Sr2HfMoS6 in P21/c was studied in ML-r²SCAN+U, where its elastic anisotropy (universal index) equals 0.38.
Ba5AsPO2 in P-1 was studied in ML-r²SCAN+rVV10, where its elastic anisotropy (universal index) equals 1.99.
(P2H5N4)(NSe3) in Cc was studied in ML-r²SCAN+rVV10, where its elastic anisotropy (universal index) equals 1.54.
LaZn2Ge in Imm2 was studied in ML-r²SCAN, where its elastic anisotropy (universal index) equals 0.39.
SrZn3 in R-3m was studied in ML-r²SCAN, where its elastic anisotropy (universal index) equals 0.70.
TaCrMnSi6 in P63/m was studied in ML-r²SCAN, where its elastic anisotropy (universal index) equals 0.049.
Within ML-r²SCAN, Zr2Al17 in R-3m is found to have an elastic anisotropy (universal index) of 0.35.
BaCrN3 in Cmcm was studied in ML-r²SCAN, where its elastic anisotropy (universal index) equals 1.28.